# Surrogate-model predictions for known or invented materials (not first-principles results)

Calculations on orthorhombic MoP2(111) grown on orthorhombic InPO4(112) with ML-r2SCAN+rVV10 (remark: this method failed a lab check) yield a work of separation of 1.22 J/m².